A fitted model's guesses for real and hypothetical materials (not first-principles results).

Q: What does ML-DFT (r2SCAN) give for Ni5CoSc2B2 (space group P4/mbm)?
A: The largest atomic moment is 2.03 μB.

Q: What does ML-DFT (r2SCAN) give for a neutral missing strontium atom (v_Sr) in PdSr2Ge3 (space group P6/mmm) (Sr-rich growth conditions)?
A: The change of net moment is -0.01 μB.

Q: What does ML-DFT (r2SCAN) give for Rh2Ru4Ga5Al10Ba3 (space group Pmmm)?
A: The states at Fermi level with spin-orbit coupling is 0.396 per eV per atom.

Task: estimate the ML-r2SCAN+rVV10 result for CaSr2Te3 (space group P-3m1).
Answer: elastic constant (C44) 33.3 GPa